Values estimated by a neural network for possibly hypothetical materials.

Calculations on orthorhombic GaMnO4 (space group Pmc21, #26) with ML-HSE06 yield an electronic permittivity of 5.41.
Calculations on the (1 0 0) surface plane of orthorhombic Mg2TaN2 (space group Pmm2, #25) with ML-RPBE yield an adsorption energy of O by RPBE of -2.05 eV.
With ML-r2SCAN, we obtain for tetragonal NaAlPo2 (space group I-42d, #122) a shear modulus of 6.9 GPa.
Calculations on monoclinic C4H8InLiO4 (space group C2/c, #15) with ML-r2SCAN+rVV10 yield an electron effective mass of 1.57 electron masses.
Calculations on the interface between crystalline MoCoC2 and a-HfO2 with ML-r2SCAN (remark: a learned potential made the glass) yield a unrelaxed work of separation of 1.34 J/m².
With ML-HSE06, we obtain for a Cl_F center in monoclinic ZnAu2F8 (space group P21/c, #14) (remark: further charges may be stable) a transition level above valence band (+1/0) of 0.66 eV.
Calculations on hydrogen-site vanadium in monoclinic C14H11BrO2S (space group P21, #4) with ML-r2SCAN with HSE06 band edges (remark: further charges may be stable) yield a transition level above valence band (+1/0) of 1.74 eV.
Calculations on an AlSb0.625As0.375/indium phosphide heterostructure on a (110) InP substrate with ML-HSE06 with spin–orbit coupling (remark: this method failed a lab check) yield an electron barrier from the first layer into the second of -0.51 eV.